Machine-learning estimates, not calculations

{"compound": "Tl(0001) on LaPO4(001) (monazite structure)", "method": "surrogate r²SCAN+rVV10", "remark": "this method failed a lab check: a work of adhesion's change between two substrates", "W_sep [J/m2]": 0.45}
{"compound": "Im-3m Mo(100) on P2/c MgWO4(010)", "method": "surrogate r²SCAN+rVV10", "remark": "this method failed a lab check: work of separation", "W_sep [J/m2]": 1.43}
{"compound": "tetragonal TiGa3(001) on orthorhombic Cu3Sn(001)", "method": "surrogate r²SCAN+rVV10", "W_sep [J/m2]": 2.34}
{"compound": "cubic SrTl(111) on tetragonal LaOCl(001)", "method": "surrogate r²SCAN+rVV10", "remark": "this method failed a lab check: work of separation", "W_sep [J/m2]": 0.42}
{"compound": "AlB2-type YSi2(10-10) on hcp Os(0001)", "method": "surrogate r²SCAN+rVV10", "W_sep [J/m2]": 3.9}
{"compound": "tetragonal Sn(101) on γ-Sr2GeSe4(100)", "method": "surrogate r²SCAN+rVV10", "remark": "this method failed a lab check: work of separation", "W_sep [J/m2]": 0.49}
{"compound": "hexagonal Nb3S4(10-10) on tetragonal Bi2O2Se(103)", "method": "surrogate r²SCAN+rVV10", "remark": "this method failed a lab check: work of separation", "W_sep [J/m2]": 1.36}
{"compound": "fcc Ag(110) on hexagonal Cr2AlC(10-10)", "method": "surrogate r²SCAN+rVV10", "W_sep [J/m2]": 1.74}
{"compound": "tetragonal Nb5Te4(110) on trigonal SnS2(0001)", "method": "surrogate r²SCAN+rVV10", "remark": "this method failed a lab check: work of separation", "W_sep [J/m2]": 0.37}
{"compound": "cubic VN(100) on cubic NiAl(110)", "method": "surrogate r²SCAN+rVV10", "W_sep [J/m2]": 1.83}
{"compound": "Pm-3n Mo3Si(110) on Fm-3m Rb2Se(111)", "method": "surrogate r²SCAN+rVV10", "remark": "this method failed a lab check: work of separation", "W_sep [J/m2]": 0.96}
{"compound": "trigonal Ge2Sb2Te5(0001) on hexagonal CaAgP(10-10)", "method": "surrogate r²SCAN+rVV10", "W_sep [J/m2]": 0.85}